Machine-learning estimates, not calculations

surrogate r2SCAN+rVV10 predicts that an As₂Te₃(201)/SbI₃(101̄1) junction has a work per unit area to separate the interface into two free surfaces of 0.19 J m⁻².

surrogate r2SCAN+rVV10 predicts that Cmcm Gd3NbO7(010) on I4/mmm Sr4As2O(001) has a work per unit area to separate the interface into two free surfaces of 0.97 J m⁻².

surrogate r2SCAN+rVV10 predicts that a TiB₂(101̄1)/Pt(110) junction has a work per unit area to separate the interface into two free surfaces of 4.69 J m⁻².

surrogate r2SCAN+rVV10 predicts that a Nb₃Pt(111)/RbI(100) junction (remark: this method failed a lab check: work of separation) has a work per unit area to separate the interface into two free surfaces of 0.65 J m⁻².

surrogate r2SCAN+rVV10 gives a CoSn(101̄0)/YH₂(111) junction a work per unit area to separate the interface into two free surfaces of 2.11 J m⁻².

surrogate r2SCAN+rVV10 predicts that a NdHg(111)/TaSb₂(001) junction has a work per unit area to separate the interface into two free surfaces of 2.52 J m⁻².

surrogate r2SCAN+rVV10 gives Fd-3m YIr2(111) on R-3m PtTe(0001) a work per unit area to separate the interface into two free surfaces of 2.19 J m⁻².

surrogate r2SCAN+rVV10 predicts that a Mo₂C(010)/PtSb(101̄0) junction has a work per unit area to separate the interface into two free surfaces of 2.34 J m⁻².

surrogate r2SCAN+rVV10 gives rhenium trioxide-structured ReO₃(110) covered by Mo(110) (remark: this method has passed no lab check, and failed one on pairs that react) a reversible work per unit area to separate the interface into two free surfaces of 2.47 J m⁻².

surrogate r2SCAN+rVV10 gives a SrTiO₃(100)/SiSe₂(010) junction a work per unit area to separate the interface into two free surfaces of 0.36 J m⁻².

surrogate r2SCAN+rVV10 predicts that a Nb₅Te₄(110)/Gd₂O₃(110) junction (remark: this method failed a lab check: work of separation) has a work per unit area to separate the interface into two free surfaces of 1.11 J m⁻².

surrogate r2SCAN+rVV10 predicts that P4/mmm FePd(101) on P-3m1 Co2AlSi2(11-20) has a work per unit area to separate the interface into two free surfaces of 3.6 J m⁻².

surrogate r2SCAN+rVV10 predicts that a HoS(100)/NiSb₂(010) junction has a work per unit area to separate the interface into two free surfaces of 1.18 J m⁻².

surrogate r2SCAN+rVV10 gives a BaMoO₃(110)/InGaAs₂(001) [zincblende (100)] junction (remark: this method failed a lab check: work of separation) a work per unit area to separate the interface into two free surfaces of 0.83 J m⁻².

surrogate r2SCAN+rVV10 predicts that a LaRh₂(111)/Cu₃Sn(100) junction has a work per unit area to separate the interface into two free surfaces of 2.61 J m⁻².

surrogate r2SCAN+rVV10 predicts that R-3m Sb(0001) on P4/nmm Ba2OTe(001) (remark: this method failed a lab check: work of separation) has a work per unit area to separate the interface into two free surfaces of 0.33 J m⁻².

surrogate r2SCAN+rVV10 predicts that a Cu₂MgSiS₄(010)/ZnO(101̄0) junction has a work per unit area to separate the interface into two free surfaces of 0.64 J m⁻².

surrogate r2SCAN+rVV10 predicts that a PdTe₂(0001)/V₂MoO₈(010) junction (remark: this method failed a lab check: work of separation) has a work per unit area to separate the interface into two free surfaces of 0.45 J m⁻².

surrogate r2SCAN+rVV10 predicts that a cubic La(111)/CoF₂(100) junction (remark: this method failed a lab check: work of separation) has a work per unit area to separate the interface into two free surfaces of 2.98 J m⁻².

surrogate r2SCAN+rVV10 gives a PtGe₂(110)/NaHoS₂(101̄4) junction (remark: this method failed a lab check: work of separation) a work per unit area to separate the interface into two free surfaces of 0.67 J m⁻².

surrogate r2SCAN+rVV10 gives Fm-3m K2S(111) on F-43m InAs(100) a work per unit area to separate the interface into two free surfaces of 0.54 J m⁻².

surrogate r2SCAN+rVV10 gives a Zr₅Te₆(101̄0)/Bi₂O₂Te(112) junction (remark: this method failed a lab check: work of separation) a work per unit area to separate the interface into two free surfaces of 0.91 J m⁻².

surrogate r2SCAN+rVV10 predicts that a Cr₂AlC(0001)/SmRh(111) junction has a work per unit area to separate the interface into two free surfaces of 3.81 J m⁻².

surrogate r2SCAN+rVV10 predicts that a Ni₂In₃(0001)/Ag₂SiS₃(101̄) junction (remark: this method failed a lab check: work of separation) has a work per unit area to separate the interface into two free surfaces of 0.72 J m⁻².